Estimated by a model fitted to DFT

[estimated HSE06] wurtzite ZnO, single Si atom replacing Zn and Ni at an interstitial site on neighbouring sites (remark: shallow levels aren't counted): transition level above valence band (+3/+2) = 1.16 eV
[surrogate HSE06] alpha-Al2O3 (space group R-3c), nearest-neighbour pair of interstitial K and the Ga_Al substitutional defect (remark: shallow levels aren't counted): +1/-1 level, VBM-referenced = 6.71 eV
[surrogate HSE06] ceria (CeO2), Li on Ce's site next to Sr on Ce's site: binding energy for Li_Ce(0) + Sr_Ce(-2) → Li_Ce–Sr_Ce(-2) = 0.89 eV
[ML-predicted HSE06] zinc-blende SiGe, N on Si's site next to Sb on Si's site, an ordered alloy: defect-pair binding energy for N_Si(+1) + Sb_Si(+1) → N_Si–Sb_Si(+2) = -0.1 eV
[estimated HSE06] rhombohedral perovskite LaAlO3, Hf atom occupying an Al site beside an Ag_La substitution: binding energy for all-neutral constituents = 5.1 eV
[estimated HSE06] wurtzite GaN, complex of substitutional C on the Ga sublattice and F substituting for N: energy gain upon C_Ga(+1) + F_N(0) → C_Ga–F_N(+1) = 2.09 eV
[estimated HSE06] polar orthorhombic HfO2, first-neighbour pair formed by the Be_Hf substitutional defect and P substituting for Hf: reaction energy gain for Be_Hf(-2) + P_Hf(-1) → Be_Hf–P_Hf(-3) = 0.39 eV
[ML-estimated HSE06] hexagonal La2O3, extra, interstitial C atom next to interstitial N (remark: shallow levels aren't counted): transition level below conduction band (-1/-3) = 1.26 eV
[surrogate HSE06] InGaZnO4 (space group P2/m), nearest-neighbour pair of substitutional N on the O site and interstitial Be, an ordered alloy: binding energy (positive if they attract) (N_O(+4) + Be_i(+2) → N_O–Be_i(+6)) = -2.21 eV
[ML-HSE06] h-BN, first-neighbour pair formed by F substituting for N and a vacancy on the B sublattice: binding energy for F_N(0) + v_B(-2) → F_N–v_B(-2) = 4.92 eV
[ML-predicted r2SCAN] wurtzite AlN, Se_N + V_N complex carrying total charge +2: diffusion barrier = 4.89 eV
[estimated HSE06] rutile SnO2, Se occupying one O site adjacent to La at a site normally held by Sn: binding energy in the neutral charge state = 1 eV
[surrogate HSE06] CuAu-I ordered InGaAs2 (space group P-4m2), Na on Ga's site next to interstitial Cu, an ordered alloy: binding energy (positive if they attract) (Fermi level at mid-gap) = 0.87 eV
[ML-estimated r2SCAN] metallic silver (Ag) (space group #225), vacancy-mediated vanadium diffusion on the Ag sublattice, fcc: migration barrier = 0.59 eV
[ML-estimated r2SCAN] β-Ga2O3, mobile interstitial Sc with charge +3: hopping barrier for long-range diffusion = 0.82 eV
[ML-predicted HSE06] CaF2, +4 state of mobile interstitial Zr, fluorite-type: rate-limiting migration barrier = 2.92 eV
[ML-predicted HSE06] rutile (TiO2), silicon in place of one titanium atom next to a V_Ti vacancy: binding energy evaluated at the host's own trapped hole's level = 0.18 eV
[ML-predicted HSE06] β-Si3N4 (space group P63/m), Li_i interstitial beside interstitial Cr: charge-conserving binding energy for Cr_i(0) + Li_i(+1) → Cr_i–Li_i(+1) = 0.66 eV
[surrogate HSE06] diamond cubic Si (space group Fd-3m), extra C atom between lattice sites in the first coordination shell of Ag substituting for Si (remark: shallow levels aren't counted): (+1/0) level measured from the valence band maximum = 0.27 eV
[surrogate r2SCAN] WSe2 (space group P63/mmc), interstitial Mo diffusion, bulk 2H, charge +2: kinetic barrier to long-range diffusion = 1.39 eV
[surrogate HSE06] monoclinic ZrO2, tin in place of one zirconium atom beside cadmium in place of one zirconium atom: fixed-charge binding energy for Cd_Zr(-2) + Sn_Zr(0) → Cd_Zr–Sn_Zr(-2) = 0.15 eV
[ML-HSE06] alpha-quartz SiO2 (space group P3221), Sr on Si's site next to interstitial Fe (remark: shallow levels aren't counted): thermodynamic 0/-1 level above the valence band = 3.06 eV
[estimated HSE06] zinc-blende ZnS, nearest-neighbor pair of Na in place of one Zn atom and a Br atom occupying a S site: binding energy of the 0 complex = 0.8 eV
[estimated r2SCAN] InP, S_P–V_P complex carrying total charge -2, zinc-blende: migration energy = 2.28 eV
[estimated HSE06] Hf0.5Zr0.5O2 in hafnia's polar orthorhombic form, with Hf and Zr in alternate (001) planes, nearest-neighbor pair of interstitial nitrogen and nitrogen replacing an oxygen atom: binding energy for N_O(0) + N_i(+2) → N_O–N_i(+2) = 1.87 eV
[estimated HSE06] C (space group Fd-3m), vacant C site and Ti on the C sublattice side by side (remark: shallow levels aren't counted): 0/-1 level, VBM-referenced = 2.09 eV
[ML-estimated HSE06] cubic Y2O3 (space group Ia-3), Zn_Y-Zr_Y complex: binding energy of the complex formed via Zn_Y(0) + Zr_Y(+1) → Zn_Y–Zr_Y(+1) = 0.29 eV
[ML-estimated HSE06] litharge-type SnO, +1 state of Pd interstitial: migration barrier = 0.59 eV
[estimated HSE06] hafnon (HfSiO4), bromine at an oxygen site paired with sodium in place of one hafnium atom: complex binding energy, Br_O(+1) + Na_Hf(-2) → Br_O–Na_Hf(-1) = 2.18 eV
[ML-estimated r2SCAN] bixbyite Sc2O3, Mn interstitial carrying total charge +1: migration barrier = 0.97 eV
[surrogate HSE06] 3C-SiC (space group F-43m), I on Si's site next to S on C's site (remark: shallow levels aren't counted): transition level above valence band (+2/+1) = 1.61 eV
[ML-estimated HSE06] zircon, ZrSiO4, Sn on Si's site next to a vacancy of O: binding energy (positive if they attract) (between neutral defects) = 1.92 eV